# Machine-learning estimates for known or invented materials (not first-principles results)

Task: estimate the ML-r²SCAN result for amorphous La/Al-doped SiO2 (17 cation % La and 3 cation % Al) (remark: a learned potential made the glass).
Answer: estimated gap with tail states 4.5 eV

Q: What does ML-HSE give for amorphous As17Ge13Se33S37 (remark: a learned potential made the glass)?
A: The estimated gap without tail states is 2.6 eV.

Task: estimate the ML-r²SCAN result for amorphous Mg/Ti-doped SiO2 (6 cation % Mg and 4 cation % Ti) (remark: a learned potential made the glass).
Answer: estimated gap with tail states 3.6 eV

Task: estimate the ML-HSE result for a-Ga0.18Ge0.21Te0.23Se0.38 (remark: a learned potential made the glass).
Answer: estimated gap without tail states 1.8 eV

Q: What does ML-r2SCAN+D3 give for a-Ge0.15Sb0.21Te0.64 (remark: a learned potential made the glass)?
A: The estimated gap without tail states is 0.9 eV.

Task: estimate the ML-HSE result for amorphous Si90Ti10 oxynitride with 22% N (remark: a learned potential made the glass).
Answer: estimated gap with tail states 3.4 eV

Q: What does ML-r²SCAN give for amorphous Si-doped MgO (11 cation % Si) (remark: a learned potential made the glass)?
A: The estimated gap with tail states is 3.5 eV.

Q: What does ML-r2SCAN+D3 give for a-As0.2Sb0.15Se0.65 (remark: a learned potential made the glass)?
A: The estimated gap without tail states is 1.4 eV.

Task: estimate the ML-r2SCAN+D3 result for a-Ge–Sb (30 at.% Ge and 70 at.% Sb) (remark: a learned potential made the glass).
Answer: estimated gap without tail states 1.0 eV

Q: What does ML-r²SCAN give for amorphous silicon aluminum lanthanum oxynitride (Al/(Si+Al+La) = 0.23, La/(Si+Al+La) = 0.15, N/(N+O) = 0.19) (remark: a learned potential made the glass)?
A: The estimated gap with tail states is 3.5 eV.

Task: estimate the ML-HSE result for a-Si0.6Mg0.31Ti0.09O1.69 (remark: a learned potential made the glass).
Answer: estimated gap with tail states 4.5 eV

Task: estimate the ML-HSE result for amorphous Si56Sc28Al16 oxide (remark: a learned potential made the glass).
Answer: estimated gap with tail states 5.6 eV

Q: What does ML-r²SCAN give for amorphous gallium oxynitride (N/(N+O) = 0.08) (remark: a learned potential made the glass)?
A: The estimated gap with tail states is 2.8 eV.

Q: What does ML-HSE give for amorphous Mg55Si45 oxynitride with 39% N (remark: a learned potential made the glass)?
A: The estimated gap with tail states is 3.9 eV.

Task: estimate the ML-HSE result for amorphous Si44La34Ta22 oxide (remark: a learned potential made the glass).
Answer: estimated gap with tail states 5.4 eV

Q: What does ML-HSE give for a-Si0.69Sc0.25Al0.06O1.845 (remark: a learned potential made the glass)?
A: The estimated gap with tail states is 5.7 eV.

Task: estimate the ML-r2SCAN+D3 result for a-Al0.11Sn0.05Ge0.16Te0.61Se0.07 (remark: a learned potential made the glass).
Answer: estimated gap without tail states 1.0 eV

Q: What does ML-r²SCAN give for amorphous Si55Ti35Ta10 oxide (remark: a learned potential made the glass)?
A: The estimated gap with tail states is 3.4 eV.

Task: estimate the ML-r²SCAN result for a-Al0.57Ta0.23Si0.2O1.83 (remark: a learned potential made the glass).
Answer: estimated gap with tail states 3.9 eV

Q: What does ML-HSE give for amorphous Si47Y40Mg13 oxynitride with 7% N (remark: a learned potential made the glass)?
A: The estimated gap with tail states is 5.0 eV.

Task: estimate the ML-HSE result for a-Al0.58Y0.27Si0.15O1.575 (remark: a learned potential made the glass).
Answer: estimated gap with tail states 5.4 eV

Task: estimate the ML-r2SCAN+D3 result for amorphous Sb26Ge16Se58 (remark: a learned potential made the glass).
Answer: estimated gap without tail states 1.5 eV

Q: What does ML-HSE give for a-Al0.13Ge0.29Se0.58 (remark: a learned potential made the glass)?
A: The estimated gap without tail states is 2.3 eV.

Task: estimate the ML-r²SCAN result for amorphous Si42Cu29Sr29 oxide (remark: a learned potential made the glass).
Answer: estimated gap with tail states 3.2 eV

Q: What does ML-HSE give for amorphous Sb30Ga5Te65 (remark: a learned potential made the glass)?
A: The estimated gap without tail states is 1.2 eV.

Q: What does ML-HSE give for amorphous Ge95La5 oxide (remark: a learned potential made the glass)?
A: The estimated gap with tail states is 4.8 eV.

Q: What does ML-r2SCAN+D3 give for a-Ge0.2Sb0.25Te0.17Se0.38 (remark: a learned potential made the glass)?
A: The estimated gap without tail states is 1.3 eV.

Q: What does ML-r²SCAN give for a-Ge0.84Al0.16O1.92 (remark: a learned potential made the glass)?
A: The estimated gap with tail states is 3.7 eV.

Q: What does ML-r²SCAN give for amorphous Sc62Si38 oxide (remark: a learned potential made the glass)?
A: The estimated gap with tail states is 4.3 eV.

Q: What does ML-HSE give for amorphous Si46La40Ta10Ti4 oxide (remark: a learned potential made the glass)?
A: The estimated gap with tail states is 5.2 eV.

Task: estimate the ML-r²SCAN result for amorphous silicon tantalum oxynitride (Ta/(Si+Ta) = 0.37, N/(N+O) = 0.4) (remark: a learned potential made the glass).
Answer: estimated gap with tail states 2.4 eV

Q: What does ML-HSE give for a-Ga0.15Bi0.04Ge0.37Te0.44 (remark: a learned potential made the glass)?
A: The estimated gap without tail states is 1.4 eV.